Estimates from a network trained on simulations for possibly hypothetical materials (not calculations).

orthorhombic Cu3Ni3Pt2 in Pmmm by ML-r²SCAN => density of states at the Fermi level with spin-orbit coupling 0.77 per eV per atom
monoclinic AlAmInLi8O12Te in C2/c by ML-r²SCAN => average phonon wavenumber 376 cm^-1
Ti4Nb12SnIr in C2/m by ML-r²SCAN => vibrational Helmholtz free energy at 1000 K -398 meV per atom
orthorhombic Ca2IrNbO8 in Cmmm by ML-r²SCAN => width of the energy range where the principal components of Re ε differ in sign 0.020 eV